Properties predicted by machine learning (not first-principles results)

RhPdGa6 (space group Pmna); ML-r2SCAN meta-GGA; predicted band gap 0.0 eV
Zn2MnV3O8 (space group C2); ML-r2SCAN+U and HSE06; ε_inf 4.8
Sr2NiMoO6 (space group Fm-3m), (311) surface; ML-RPBE; H adsorption energy (RPBE) -0.5 eV
(210)-oriented tetragonal Ba₆HfIn₁₀SiIr surface (space group #139); an ML model of the study of adsorption in HSE06 (starting from r2SCAN's structures); H adsorption energy (HSE06) -0.6 eV
amorphous C56Si20N24 at 2.682 g/cm³; ML-r2SCAN+rVV10 (remark: a learned potential made the glass); Young's modulus (Y) 261 GPa
Ag2Au8Zn (space group C2/m); ML-r2SCAN meta-GGA; G 23 GPa
(210)-oriented orthorhombic SiRhGe surface (space group #62); ML-r2SCAN+rVV10; work function Φ 4.8 eV
cubic ZnP₂ (space group #205), Zn vacancy migration, path: the easiest; ML-r2SCAN on a learned potential's paths; migration barrier 1.2 eV
amorphous Al₀.₆₆La₀.₁₃B₀.₁₁Si₀.₁O₁.₅₅; ML-r2SCAN+rVV10 (remark: a learned potential made the glass); Young's modulus (Y) 110 GPa
ZnO (0001) covered by ScNi₂; ML-r2SCAN with HSE06 band edges (remark: this method failed a lab check); ΦBn -0.6 eV
Zn2SSe (space group R3m); ML-r2SCAN meta-GGA; mean κ_lat at 300 K with no phonon–isotope scattering (r2SCAN phonon BTE) 19 W m⁻¹ K⁻¹
tetragonal Nb₂Co₂InSb (space group #115); ML-HSE06 hybrid DFT; predicted band gap 1.1 eV